ML-r²SCAN+rVV10 gives amorphous Sr0.77C0.23 alloy (density 2.368 g/cm³) (remark: a learned potential made the glass) a Young's modulus of elasticity of 29 GPa.

ML-RPBE gives a (113)-oriented surface of tetragonal Cu6 Mg1 Pa2 [P4/mmm, No. 123] a H adsorption energy (RPBE) of -0.6 eV.

ML-r²SCAN+rVV10 with HSE06 band edges gives Pm-3n Mo3Ga(111) on P-4m2 AlInAs2(100) [zincblende (110)] (remark: this method failed a lab check) a barrier height ΦBn of 0.6 eV.

ML-HSE06 + SOC predicts that GaAs0.375Sb0.625/GaAs0.625Sb0.375 on GaAs(001) (remark: this method failed a lab check) has a conduction band offset ΔEc (positive if lower in GaAs0.375Sb0.625) of -0.1 eV.

ML-DFT-r2SCAN predicts that a neutral vacancy on the O sublattice in orthorhombic Ba2 Nb2 O7 [Cmcm, No. 63] (O-rich limit) has a ΔEf of 5.5 eV.

ML-r²SCAN+rVV10 predicts that Bi/Ge site exchange in rhombohedral Bi2 Ge1 O4 [R-3m, No. 166] (charge: 0) has an energy cost of swapping two nearby atoms of 0.0 eV.

ML-DFT-r2SCAN predicts that S6Ga2Y [C2/m] has a ΔHf of -1.0 eV per atom.

ML-DFT-r2SCAN gives gold in platinum at 800 K a free energy of solute segregation to grain boundaries of -0.1 eV.

ML-DFT-PBEsol predicts that trigonal C2 Mg3 [P-3m1, No. 164] has an intrinsic resistivity at 300 K of 13 uOhm cm.

ML-r²SCAN+rVV10 predicts that a (10-3)-oriented surface of monoclinic Ge2 Mg2 Ni1 Se8 [P2_1/m, No. 11] has an ionization energy of 5.5 eV.

ML-r²SCAN+rVV10 gives tetragonal Al2 Se1 Sn1 [I-42d, No. 122] (T/K = 300) an isotopically pure lattice thermal conductivity of 13 W m⁻¹ K⁻¹.

ML-r²SCAN+rVV10 predicts that rhombohedral Bi2 Se6 Sr3 [R-3m, No. 166] has a ΔHf of -1.5 eV per atom.

ML-DFT-HSE06 gives cubic Hg1 O1 Sc3 [Pm-3m, No. 221] an estimated bandgap energy of 0.0 eV.

ML-DFT-r2SCAN gives CaDy2Te4 [C2/m] a high-frequency dielectric constant ε∞ (r2SCAN) of 7.2.

ML-r²SCAN+rVV10 with HSE06 band edges predicts that Ba2NF(10-14) contacted by TiSi2(001) [Fddd] (remark: this method failed a lab check) has a barrier height ΦBn of 0.1 eV.

ML-r²SCAN and r²SCAN+rVV10 gives SrAgBiSe3 [P21/m] a clamped-ion dielectric permittivity ε(∞) of 9.